| Crystal | Functional | Remark | Result |
|---|---|---|---|
| amorphous Ge0.48As0.23Se0.22Te0.07 | ML-r2SCAN+D3 | a learned potential made the glass | predicted electronic band gap ignoring tail states 1.22 eV |
| amorphous Y48Si40Sc12 oxynitride with 17% N | ML-r²SCAN | a learned potential made the glass | predicted gap with tail states 3.65 eV |
| amorphous Si91Sr5Ti4 oxide | ML-HSE06 | a learned potential made the glass | predicted gap with tail states 5.01 eV |
| amorphous Al0.38Y0.34Si0.28O1.64 | ML-r²SCAN | a learned potential made the glass | predicted gap with tail states 4.49 eV |
| amorphous Sr64Si36 oxynitride with 25% N | ML-r²SCAN | a learned potential made the glass | predicted gap with tail states 2.48 eV |
| amorphous Si0.73Nb0.22La0.05O2.08 | ML-r²SCAN | a learned potential made the glass | predicted gap with tail states 3.67 eV |
| amorphous tantalum silicon oxynitride (Ta0.69Si0.31O1.427N0.612) | ML-HSE06 | a learned potential made the glass | predicted gap with tail states 3.29 eV |
| amorphous silicon aluminum oxynitride (Si0.88Al0.12O1.411N0.353) | ML-HSE06 | a learned potential made the glass | predicted gap with tail states 5.07 eV |
| amorphous As54Sb8S38 | ML-r2SCAN+D3 | a learned potential made the glass | predicted electronic band gap ignoring tail states 1.61 eV |
| amorphous Si0.59Ta0.29La0.12O2.08 | ML-HSE06 | a learned potential made the glass | predicted gap with tail states 5.25 eV |
| amorphous Sb17Ga8Ge8Se54S13 | ML-r2SCAN+D3 | a learned potential made the glass | predicted electronic band gap ignoring tail states 1.60 eV |
| amorphous Si0.44La0.32Al0.24O1.72 | ML-HSE06 | a learned potential made the glass | predicted gap with tail states 5.68 eV |
| amorphous S0.67Ge0.2Si0.13 | ML-r2SCAN+D3 | a learned potential made the glass | predicted electronic band gap ignoring tail states 2.51 eV |
| amorphous silicon scandium aluminum lanthanum oxynitride (Si0.57Sc0.23Al0.11La0.09O1.211N0.383) | ML-r²SCAN | a learned potential made the glass | predicted gap with tail states 3.32 eV |
| amorphous germanium aluminum tantalum oxynitride (Ge0.58Al0.29Ta0.13O1.543N0.251) | ML-HSE06 | a learned potential made the glass | predicted gap with tail states 4.01 eV |
| amorphous silicon lanthanum aluminum oxynitride (Si0.52La0.34Al0.14O1.258N0.334) | ML-HSE06 | a learned potential made the glass | predicted gap with tail states 4.50 eV |
| amorphous Sb63Sr27Tc10 oxynitride with 6% N | ML-HSE06 | a learned potential made the glass | predicted gap with tail states 3.36 eV |
| amorphous Si0.41Al0.4La0.19O1.7 | ML-r²SCAN | a learned potential made the glass | predicted gap with tail states 4.32 eV |
| amorphous Te0.76S0.12Sb0.09Si0.03 | ML-r2SCAN+D3 | a learned potential made the glass | predicted electronic band gap ignoring tail states 0.93 eV |
| amorphous Si73Y14La13 oxide | ML-HSE06 | a learned potential made the glass | predicted gap with tail states 5.86 eV |
| amorphous Se0.55Sb0.25S0.11As0.09 | ML-r2SCAN+D3 | a learned potential made the glass | predicted electronic band gap ignoring tail states 1.46 eV |
| amorphous S15As85 | ML-r2SCAN+D3 | a learned potential made the glass | predicted electronic band gap ignoring tail states 1.40 eV |
| amorphous Se0.36As0.27Sb0.17Te0.12Ge0.08 | ML-r2SCAN+D3 | a learned potential made the glass | predicted electronic band gap ignoring tail states 1.38 eV |
| amorphous Si0.87Sr0.13Ox | ML-r²SCAN | a learned potential made the glass | predicted gap with tail states 4.43 eV |
| amorphous Si58Mg22Sr20 oxynitride with 7% N | ML-r²SCAN | a learned potential made the glass | predicted gap with tail states 3.83 eV |
| amorphous Mg0.36Al0.35Si0.15Ta0.14O1.54 | ML-HSE06 | a learned potential made the glass | predicted gap with tail states 5.23 eV |
| amorphous Ta59Si34Y7 oxynitride with 6% N | ML-r²SCAN | a learned potential made the glass | predicted gap with tail states 3.34 eV |
| amorphous Si0.88Sc0.12Ox | ML-r²SCAN | a learned potential made the glass | predicted gap with tail states 4.73 eV |
| amorphous Y0.39Si0.32Al0.29O1.66 | ML-HSE06 | a learned potential made the glass | predicted gap with tail states 5.57 eV |
| amorphous Ge0.4S0.33Ga0.15Se0.12 | ML-r2SCAN+D3 | a learned potential made the glass | predicted electronic band gap ignoring tail states 1.54 eV |
| amorphous Sb70Mg30 oxide | ML-r²SCAN | a learned potential made the glass | predicted gap with tail states 2.64 eV |
| amorphous strontium silicon aluminum oxynitride (Sr0.41Si0.37Al0.22O0.787N0.462) | ML-r²SCAN | a learned potential made the glass | predicted gap with tail states 2.77 eV |